Approximate values from a learned model for real and hypothetical materials (not simulated directly)

With ML-r²SCAN+rVV10, we obtain for triclinic BaInAgSb2Se5S10 (P-1, triclinic) a Debye temperature of 196 K.
With ML-r2SCAN meta-GGA, we obtain for tetragonal Hf3MoRu2 (P4/mmm, tetragonal) a Debye temperature of 330 K.
With ML-r2SCAN meta-GGA, we obtain for tetragonal Ra14Na2Mg7Cu9Se31 (I-4m2, tetragonal) a Debye temperature of 198 K.
With ML-r2SCAN meta-GGA, we obtain for ScBe6N8 (Fm-3m) a Debye temperature of 865 K.
Calculations on tetragonal Hf11SnN16 (P-4, tetragonal) with ML-r2SCAN meta-GGA yield a Debye temperature of 439 K.
With ML-r2SCAN meta-GGA, we obtain for monoclinic CuTiAg2Si2 (C2/m, monoclinic) a Debye temperature of 347 K.
Calculations on triclinic Er7Sn5H14Br7O22 (P-1, triclinic) with ML-r²SCAN+rVV10 yield a Debye temperature of 271 K.
Calculations on HfMnNb4Al3V3 (R-3m) with ML-r2SCAN meta-GGA yield a Debye temperature of 407 K.
Calculations on monoclinic Sc2Pt3In2 (C2/m, monoclinic) with ML-r2SCAN meta-GGA yield a Debye temperature of 236 K.
With ML-r2SCAN meta-GGA, we obtain for monoclinic Mn3Co7 (C2/m, monoclinic) a Debye temperature of 496 K.
Calculations on monoclinic Zr6Rh5Pt (Cm, monoclinic) with ML-r2SCAN meta-GGA yield a Debye temperature of 281 K.
Calculations on tetragonal ScHf2SeGe (P4/mmm, tetragonal) with ML-r2SCAN meta-GGA yield a Debye temperature of 300 K.
Calculations on rhombohedral Cl4IrCu (R3m, rhombohedral) with ML-r2SCAN meta-GGA yield a Debye temperature of 191 K.
Calculations on orthorhombic TiVRu (Cmcm, orthorhombic) with ML-r2SCAN meta-GGA yield a Debye temperature of 518 K.
With ML-r²SCAN+rVV10, we obtain for La8Hf3SnBi6 (Fd-3m) a Debye temperature of 190 K.
With ML-r2SCAN meta-GGA, we obtain for monoclinic Cs3GaCr8Se16 (Cm, monoclinic) a Debye temperature of 222 K.
With ML-r2SCAN meta-GGA, we obtain for monoclinic Na2Ac2Si7N12 (C2/m, monoclinic) a Debye temperature of 617 K.
With ML-r2SCAN meta-GGA, we obtain for SiAg6Au2 (C2/m) a Debye temperature of 195 K.
With ML-r2SCAN meta-GGA, we obtain for tetragonal Ti6NbSb2 (I41, tetragonal) a Debye temperature of 343 K.
Calculations on rhombohedral MgRu6Al8 (R-3, rhombohedral) with ML-r2SCAN meta-GGA yield a Debye temperature of 472 K.
With ML-r2SCAN meta-GGA, we obtain for Ca6MgAg5 (P2/m) a Debye temperature of 205 K.
With ML-r2SCAN meta-GGA, we obtain for orthorhombic MnPtAs (Pnma, orthorhombic) a Debye temperature of 190 K.
Calculations on hexagonal Sc6RuGe2 (P-62m, hexagonal) with ML-r2SCAN meta-GGA yield a Debye temperature of 380 K.
Calculations on trigonal Sr3Ni2Ag4 (P-3, trigonal) with ML-r2SCAN meta-GGA yield a Debye temperature of 202 K.